Surrogate-model predictions

1. monoclinic tantalum triselenide (001)/hexagonal PtSb(10-11) interface: ML-estimated r2SCAN+rVV10 ideal work of separation 1.01 J/m^2
2. Pbam Ru5Si3(010) on Fm-3m NaCl(100): ML-estimated r2SCAN+rVV10 (remark: this method failed a lab check: work of separation) ideal work of separation 0.63 J/m^2
3. tetragonal FeNi(100)/tetragonal silver aluminum selenide (103) interface: ML-estimated r2SCAN+rVV10 (remark: this method failed a lab check: work of separation) ideal work of separation 1.98 J/m^2
4. Fd-3m HfMo2(111) on P-6m2 MoP(0001): ML-estimated r2SCAN+rVV10 ideal work of separation 6.25 J/m^2
5. I4/mmm Gd2BiO2(103) on P212121 BaGeO3(001): ML-estimated r2SCAN+rVV10 (remark: this method failed a lab check: work of separation) ideal work of separation 1.16 J/m^2
6. cubic FeNi3(111)/cubic boron nitride (111)A interface: ML-estimated r2SCAN+rVV10 (remark: this method failed a lab check: work of separation) ideal work of separation 3.84 J/m^2
7. orthorhombic zirconium monosilicide (111)/cubic chromium(100) interface: ML-estimated r2SCAN+rVV10 ideal work of separation 2.53 J/m^2
8. monoclinic molybdenum dioxide (10-1)/cubic vanadium(110) interface: ML-estimated r2SCAN+rVV10 ideal work of separation 4.6 J/m^2
9. Pm-3m YMg(110) on P42/nmc Nb4O5(100): ML-estimated r2SCAN+rVV10 ideal work of separation 2.88 J/m^2
10. F-43m GaP(110) on I-42d ZnSiAs2(110): ML-estimated r2SCAN+rVV10 ideal work of separation 1.94 J/m^2
11. P63/mmc Lu(10-11) on F-43m AlSb(110): ML-estimated r2SCAN+rVV10 (remark: this method failed a lab check: work of separation) ideal work of separation 2.11 J/m^2
12. cubic molybdenum(100)/monoclinic tantalum oxynitride (100) interface: ML-estimated r2SCAN+rVV10 (remark: this method failed a lab check: work of separation) ideal work of separation 2.55 J/m^2
13. cubic lanthanum hexaboride (111)/orthorhombic strontium zinc oxide (001) interface: ML-estimated r2SCAN+rVV10 (remark: this method failed a lab check: work of separation) ideal work of separation 1.36 J/m^2
14. cubic indium monotelluride (111)/cubic niobium carbide (100) interface: ML-estimated r2SCAN+rVV10 ideal work of separation 0.92 J/m^2
15. hafnium germanate (001) (scheelite type)/yttrium(0001) interface: ML-estimated r2SCAN+rVV10 (remark: this method failed a lab check: a work of adhesion's change between two substrates) ideal work of separation 3.65 J/m^2
16. Fm-3m RbI(100) on I-43d Th3P4(110): ML-estimated r2SCAN+rVV10 ideal work of separation 0.34 J/m^2
17. hexagonal Nb2AlC(0001)/cubic cobalt disilicide (110) interface: ML-estimated r2SCAN+rVV10 ideal work of separation 5.11 J/m^2
18. P4/nmm ZrSiS(001) on Fm-3m ErSb(100): ML-estimated r2SCAN+rVV10 ideal work of separation 0.58 J/m^2
19. orthorhombic FeAl6(001)/cubic germanium(110) interface: ML-estimated r2SCAN+rVV10 (remark: this method failed a lab check: work of separation) ideal work of separation 1.8 J/m^2
20. cubic HfW2(100)/hexagonal Nb2AlC(0001) interface: ML-estimated r2SCAN+rVV10 ideal work of separation 4.98 J/m^2
21. trigonal hafnium diselenide (0001)/tetragonal bismuth oxyselenide (101) interface: ML-estimated r2SCAN+rVV10 ideal work of separation 0.33 J/m^2
22. strontium fluoride (110) (fluorite type)/rhodium(001) interface: ML-estimated r2SCAN+rVV10 (remark: this method failed a lab check: a work of adhesion's change between two substrates) ideal work of separation 0.61 J/m^2
23. orthorhombic ditungsten carbide (010)/hexagonal titanium silicon carbide (0001) interface: ML-estimated r2SCAN+rVV10 ideal work of separation 5.09 J/m^2
24. cubic HoRh(110)/tetragonal trinickel phosphide (101) interface: ML-estimated r2SCAN+rVV10 ideal work of separation 3.19 J/m^2